Estimated by a model fitted to DFT

We ran ML-r²SCAN+rVV10 on Pmmn Cu3Sn(100) on Fm-3m ThN(100) and found that its interfacial work of separation is 2 J m⁻².
We ran ML-r²SCAN+rVV10 on the tetragonal Ni3P(100)/L10 NbIr(110) interface and found that its interfacial work of separation is 4.5 J m⁻².
When P63/mmc ZrNi3(10-10) on P6/mmm TiB2(10-11) is calculated with ML-r²SCAN+rVV10, the interfacial work of separation is 4.5 J m⁻².
When the tetragonal Cu2ZnGeS4(110)/ferroelectric orthorhombic HfO2(210) interface is calculated with ML-r²SCAN+rVV10, the interfacial work of separation is 0.8 J m⁻².
We ran ML-r²SCAN+rVV10 on the cubic CoSi(111)/hexagonal Ta4AlC3(0001) interface and found that its interfacial work of separation is 5 J m⁻².
We ran ML-r²SCAN+rVV10 on the cubic ThN(111)/orthorhombic NiSi(111) interface and found that its interfacial work of separation is 3.9 J m⁻².
We ran ML-r²SCAN+rVV10 on TiAl(101) on MoSi-ended Mo3Si(001) (A15 structure) (remark: this method has passed no lab check, and failed one on pairs that react) and found that its interfacial work of separation is 3.8 J m⁻².
We ran ML-r²SCAN+rVV10 on Nb(110) on ZrSi(210) (FeB structure) (remark: this method has passed no lab check, and failed one on pairs that react) and found that its interfacial work of separation is 3.6 J m⁻².